Rough figures, taken from calculations and perturbed at random.

The table lists the approximate DFT (r2SCAN) energy of segregation to the interface from within GaAs for Sc replacing Al or Ga at the interface of Al0.25Ga0.75As grown on GaAs(001) (1.56×10¹⁴/cm²) as -0.11 eV.
The approximate hybrid DFT (HSE06) functional places the energy of segregation to the interface from within GaSb for C in place of Sb at the interface of InAs on GaSb(001) (1.33×10¹⁴ per cm²) at -0.16 eV.
We report the approximate DFT (r2SCAN) energy change on moving the impurity from bulk germanium to the interface for substitutional S on Ge or Si sites at the Ge/Si(001) interface (1.69×10¹⁴/cm²) as about -0.06 eV.
Approximate hybrid DFT (HSE06) energy of segregation to the interface from within GaSb for bismuth substituted for antimony at the interface of InAs grown on GaSb(001) (1.33×10¹⁴/cm²): about -0.01 eV.
This section concerns selenium substituted for arsenic at the interface of AlAs grown on GaAs(001) (1.56×10¹⁴/cm²), whose energy of segregation to the interface from within GaAs in approximate hybrid DFT (HSE06) is about 0.0 eV.
The approximate hybrid DFT (HSE06) prediction for the energy of segregation to the interface from within Si0.75Ge0.25 of an interstitial lithium impurity at the film-substrate interface of Si0.75Ge0.25 on Si(001) (1.69×10¹⁴/cm²) (remark: the alloy is an ordered stand-in) is about 0.05 eV.
The approximate hybrid DFT (HSE06) functional places the energy change on moving the impurity from bulk silicon to the interface for C incorporated on Ge or Si sites at the boundary between the Si0.5Ge0.5 layer and the underlying Si(001) (1.69×10¹⁴/cm²) (remark: the alloy is an ordered stand-in) at about -0.05 eV.
The entry for Mg replacing Al or Ga at the interface of AlAs grown on GaAs(001) (1.56×10¹⁴/cm²) records the approximate DFT (r2SCAN) energy of segregation to the interface from within GaAs as 0.01 eV.
For reference, the approximate DFT (r2SCAN) energy change on moving the impurity from bulk germanium to the interface for As substituting for Ge or Si at the interface of Ge grown on Si0.25Ge0.75(001) (0.79×10¹⁴/cm²) (remark: the alloy is an ordered stand-in) is 0.00 eV.
For B incorporated on Ge or Si sites at the boundary between the Si0.5Ge0.5 layer and the underlying Si(001) (1.69×10¹⁴/cm²) (remark: the alloy is an ordered stand-in), we find the approximate hybrid DFT (HSE06) energy of segregation to the interface from within Si0.5Ge0.5 to be about 0.03 eV.
When C substituting for Ge or Si at the Si/Si0.75Ge0.25(001) interface (1.66×10¹⁴/cm²) (remark: the alloy is an ordered stand-in) is treated with approximate DFT (r2SCAN), the energy change on moving the impurity from bulk silicon to the interface is -0.1 eV.
For Al substituting for Ge or Si at the interface of Ge grown on Si0.25Ge0.75(001) (1.59×10¹⁴/cm²) (remark: the alloy is an ordered stand-in), the energy of segregation to the interface from within Si0.25Ge0.75 at the approximate DFT (r2SCAN) level of theory is -0.13 eV.
As for an interstitial fluorine impurity at the film-substrate interface of Si0.5Ge0.5 on Si(110) (0.6×10¹⁴/cm²) (remark: the alloy is an ordered stand-in), the energy change on moving the impurity from bulk silicon to the interface with approximate DFT (r2SCAN) comes out at about -0.12 eV.
The value we adopt for the approximate DFT (r2SCAN) energy of segregation to the interface from within GaAs of In replacing Al or Ga at the interface of Al0.5Ga0.5As grown on GaAs(001) (1.56×10¹⁴/cm²) is about -0.03 eV.
The predicted energy of segregation to the interface from within Si0.75Ge0.25 for interstitial Li at the Si/Si0.75Ge0.25(001) interface (1.66×10¹⁴/cm²) (remark: the alloy is an ordered stand-in), using approximate hybrid DFT (HSE06), is about 0.02 eV.
Applied to Bi in place of Ge or Si at the interface of Si on Si0.75Ge0.25(001) (1.66×10¹⁴ per cm²) (remark: the alloy is an ordered stand-in), approximate hybrid DFT (HSE06) gives the energy change on moving the impurity from bulk silicon to the interface as about 0.00 eV.
The value we adopt for the approximate DFT (r2SCAN) energy of segregation to the interface from within Si0.25Ge0.75 of Cu as an interstitial at the interface of Ge on Si0.25Ge0.75(001) (0.79×10¹⁴ per cm²) (remark: another sort of site lies lower; the alloy is an ordered stand-in) is about 0.02 eV.
